Approximate values from a learned model for possibly hypothetical materials (not simulated directly).

With ML-r²SCAN+rVV10 with HSE06 band edges, we obtain for sodium(100) on top of calcium pyrovanadate (001) (remark: this method failed a lab check) an n-SBH of 0.5 eV.
With ML-r²SCAN+rVV10, we obtain for PrCl2F [P6_3/mmc] an E_form of -3.3 eV per atom.